These calculated values have been blurred a little, so none is exact

| Crystal | Symmetry | Case | Functional | Remark | Result |
|---|---|---|---|---|---|
| HfO2 | Pca21 | Zr substituting Hf and migrating via a Hf vacancy, q = -4, polar orthorhombic | approximate r2SCAN | The r2SCAN search in 96 sites also met a path whose top is at only about 2.3 eV | energy barrier for diffusion (excluding formation) (within the (0 1 0) plane) 3.03 eV |
| 4H-SiC | - | C on Si's site next to interstitial F | approximate HSE06 | the host may rearrange around C_Si–F_i(0); C_Si–F_i can rearrange into a lower defect | E_B (neutral) 0.83 eV |